# ML estimates for known or invented materials (not calculations)

ML-r2SCAN+rVV10 gives Zn2SbIr3Os [Cm] a modulus of rigidity (G) of 87 GPa.
ML-DFT (r2SCAN) gives Li$_3$AlF$_6$ [Pm-3n, No. 223] an electron effective mass m* of 0.68 m_e.